These notes report only estimates from a machine-learned model of what the named methods would give, not calculations or measurements. Some random noise has been added.

Turning to the Ag(111)/B-ended VB2(0001) (aluminium diboride structure) stack with Mg at an areal density of 1.9 nm^-2 between the layers (remark: this method has passed no lab check, and failed one on pairs that react), the ML-estimated r2SCAN+rVV10 relaxed interfacial work of separation amounts to 1.80 J/m2.
Property: interfacial work of separation (both surfaces relaxed, impurity retained by the one that binds it more strongly); system: Re(0001)/TaN-ended ε-TaN-type TaN(11-21) with 2/3 ML of B between film and substrate (remark: not checked against measurements); ML-estimated r2SCAN value: 3.6 J/m².
For Ti5Si3(10-10) (Mn5Si3 structure) coated with W(110), with 4.6e14 atoms/cm² of C at the boundary (remark: this method has passed no lab check, and failed one on pairs that react), the interfacial work of separation (both surfaces relaxed, impurity retained by the one that binds it more strongly) expected from ML-estimated r2SCAN+rVV10 is 5.18 J/m2.
The ML-estimated r2SCAN data give the work of adhesion (energy per area to part the interface into relaxed surfaces, leaving the impurity where the energy is lower) for TiO2(110) (rutile structure) coated with Rh(111), with F at 9.1 atoms per nm² at the boundary (remark: not checked against measurements) as 0.84 J/m2.
For a film of Ag(001) on paratellurite-type TeO2(101) with 2.3 atoms of C per square nanometre at the interface (remark: not checked against measurements), we find the ML-estimated r2SCAN work of separation (relaxed separated slabs minus the joined interface, per unit area, with the impurity on its preferred side) to be 0.14 J/m².
System: Pt(111) on wurtzite-type ZnO(10-10) with Cr at 1/3 monolayer coverage where the two meet (remark: not checked against measurements); functional: ML-estimated r2SCAN; relaxed work of adhesion: 2.2 J/m².
The ML-estimated r2SCAN+rVV10 prediction for the interfacial work of separation (both surfaces relaxed, impurity retained by the one that binds it more strongly) of Ti-ended Ti2AlN(0001) (211 MAX structure) covered first with 9.6 atoms/nm² of C and then with K(110) (remark: this method has passed no lab check, and failed one on pairs that react) is 1.6 J/m2.
The entry for β-gallia-type Ga2O3(100) covered first with B impurities at 7.6e14 cm⁻² and then with Pt(111) (remark: this method failed a lab check: a work of adhesion's change between two substrates) records the ML-estimated r2SCAN+rVV10 work of separation after relaxation as 1.4 J/m2.
